amorphous As8S10Se82 | ML-r2SCAN+rVV10 (remark: a learned potential made the glass) | average distance between bonded atoms 2.34 Å
amorphous B47Co35Cr11Mg7 | ML-r²SCAN (remark: a learned potential made the glass) | average distance between bonded atoms 2.31 Å
amorphous Sc35Te23S42 | ML-r2SCAN+rVV10 (remark: a learned potential made the glass) | average distance between bonded atoms 2.52 Å
amorphous Si0.52Na0.33P0.09Ba0.06O1.49 | ML-r2SCAN+rVV10 (remark: a learned potential made the glass) | average distance between bonded atoms 2.01 Å
amorphous Zn70In15W9Sb6 oxide | ML-r2SCAN+rVV10 (remark: a learned potential made the glass) | average distance between bonded atoms 2.01 Å
amorphous Co48Fe24B19Al9 | ML-r²SCAN (remark: a learned potential made the glass) | average distance between bonded atoms 2.45 Å
amorphous W44Co37B19 | ML-r²SCAN (remark: a learned potential made the glass) | average distance between bonded atoms 2.58 Å
amorphous Se33Te19Ti35Zr13 | ML-r2SCAN+rVV10 (remark: a learned potential made the glass) | average distance between bonded atoms 2.70 Å
amorphous Sn0.69Zn0.23Ga0.08O1.73 | ML-r2SCAN+rVV10 (remark: a learned potential made the glass) | average distance between bonded atoms 2.04 Å
amorphous Ba0.52La0.35Ti0.13O1.305 | ML-r2SCAN+rVV10 (remark: a learned potential made the glass) | average distance between bonded atoms 2.54 Å
amorphous Si48Ge8Se44 | ML-r2SCAN+rVV10 (remark: a learned potential made the glass) | average distance between bonded atoms 2.35 Å
amorphous Hf56Al44 oxynitride with 34% N | ML-r2SCAN+rVV10 (remark: a learned potential made the glass) | average distance between bonded atoms 2.02 Å
amorphous Sn9As91 | ML-r2SCAN+rVV10 (remark: a learned potential made the glass) | average distance between bonded atoms 2.53 Å
amorphous Si32Se68 | ML-r2SCAN+rVV10 (remark: a learned potential made the glass) | average distance between bonded atoms 2.29 Å
amorphous As20Ge11In14Te55 | ML-r2SCAN+rVV10 (remark: a learned potential made the glass) | average distance between bonded atoms 2.72 Å
amorphous C13N8O18Si61 (density 2.080 g/cm³) | ML-r2SCAN+rVV10 (remark: a learned potential made the glass) | average distance between bonded atoms 2.01 Å
amorphous La7Ti77W16 | ML-r²SCAN (remark: a learned potential made the glass) | average distance between bonded atoms 2.95 Å
amorphous B33Co46Fe21 | ML-r²SCAN (remark: a learned potential made the glass) | average distance between bonded atoms 2.35 Å
amorphous C19H62Pt19 (density 1.384 g/cm³) | ML-r2SCAN+rVV10 (remark: a learned potential made the glass) | average distance between bonded atoms 1.95 Å
amorphous La0.5Y0.3Ti0.2O1.6 | ML-r2SCAN+rVV10 (remark: a learned potential made the glass) | average distance between bonded atoms 2.34 Å
amorphous Si32As31La21In16 oxide | ML-r2SCAN+rVV10 (remark: a learned potential made the glass) | average distance between bonded atoms 2.03 Å
amorphous Si0.66B0.21Ca0.13OxNy (N/(N+O) = 0.39) | ML-r2SCAN+rVV10 (remark: a learned potential made the glass) | average distance between bonded atoms 1.79 Å
amorphous Ti0.64Al0.36O1.82 | ML-r2SCAN+rVV10 (remark: a learned potential made the glass) | average distance between bonded atoms 1.90 Å
amorphous Sn0.49W0.26Ga0.25O2.135 | ML-r2SCAN+rVV10 (remark: a learned potential made the glass) | average distance between bonded atoms 1.97 Å